Output of a DFT surrogate for known or invented materials (not first-principles results):

crystal; space group; system; method; ionisation energy [eV]
AuCa4Sb3(221); Cc; -; ML-r2SCAN+rVV10; 3.78
SeTeZn2(0001); P3m1; -; ML-r²SCAN; 5.50
NaCuO; I4/mmm; (110) surface; ML-r²SCAN; 3.44
AlBi2GdO6(21-1); P2_1/c; -; ML-r²SCAN; 5.40
Ca23CdO32Zr4(201); Cmmm; -; ML-r²SCAN; 4.41
Ba3Sn2Te6(01-12); R-3c; -; ML-r²SCAN; 4.58
Rb3Sc2Te6Y(010); C2/m; -; ML-r2SCAN+rVV10; 4.26
N4O13Y2(010); Fdd2; -; ML-r2SCAN+U+rVV10; 8.28